Surrogate-model predictions

{"compound": "In2O3", "space_group": "Ia-3", "system": "B migration by the interstitial mechanism, bixbyite, charge -1", "method": "ML-predicted HSE06", "migration barrier [eV]": 1.89}
{"compound": "orthorhombic Si₂N₂O", "space_group": "Cmc2₁", "system": "Coᵢ diffusion, doubly positive", "method": "surrogate HSE06", "migration barrier [eV]": 0.42}
{"compound": "zinc blende GaSb", "space_group": "F4̄3m", "system": "vacancy-mediated hafnium diffusion on the gallium sublattice, singly positive", "method": "ML-HSE06", "migration barrier [eV]": 2.04}
{"compound": "3C-SiC", "space_group": "F4̄3m", "system": "vacancy-mediated sulfur diffusion on the carbon sublattice, net charge 0", "method": "ML-estimated r²SCAN", "migration barrier [eV]": 3.86}